Machine-learning estimates, not calculations

ML-estimated r2SCAN+rVV10 run on TiC (100)/ZrGeO4 (001) interface (remark: this method failed a lab check: work of separation) finished: work of separation per unit area = 1 J m⁻²
ML-estimated r2SCAN+rVV10 run on Pt(001) on CaTiO3(001) (orthorhombic perovskite structure) (remark: this method failed a lab check: a work of adhesion's change between two substrates) finished: interface separation energy = 1.3 J m⁻²
ML-estimated r2SCAN+rVV10 run on Bi3Se4 (0001)/RuTe2 (111) interface (remark: this method failed a lab check: work of separation) finished: work of separation per unit area = 1 J m⁻²
ML-estimated r2SCAN+rVV10 run on I4/mmm ZrAl3(001) on P-3m1 Pr2O2Se(01-11) (remark: this method failed a lab check: work of separation) finished: work of separation per unit area = 1.3 J m⁻²
ML-estimated r2SCAN+rVV10 run on NbC (100)/Tc (10-11) interface finished: work of separation per unit area = 4 J m⁻²
ML-estimated r2SCAN+rVV10 run on HfSiO4 (100) with a Ru (0001) overlayer (remark: this method failed a lab check: a work of adhesion's change between two substrates) finished: interface separation energy = 1 J m⁻²
ML-estimated r2SCAN+rVV10 run on Ag2F (01-11)/hexagonal Co (10-10) interface finished: work of separation per unit area = 1.9 J m⁻²
ML-estimated r2SCAN+rVV10 run on P6222 NbSi2(0001) on R-3m PtCoO2(0001) finished: work of separation per unit area = 6.6 J m⁻²
ML-estimated r2SCAN+rVV10 run on Pd2Si (10-10)/TiW (110) [bcc (110)] interface finished: work of separation per unit area = 4.3 J m⁻²
ML-estimated r2SCAN+rVV10 run on Al-ended Ti3AlC2 (0001) with a CuPd (110) overlayer (remark: this method has passed no lab check, and failed one on pairs that react) finished: interface separation energy = 4 J m⁻²
ML-estimated r2SCAN+rVV10 run on C-ended W2C (110) with a TiAl (101) overlayer (remark: this method has passed no lab check, and failed one on pairs that react) finished: interface separation energy = 3.7 J m⁻²
ML-estimated r2SCAN+rVV10 run on WB (001)/AlTi4N3 (0001) interface finished: work of separation per unit area = 5.7 J m⁻²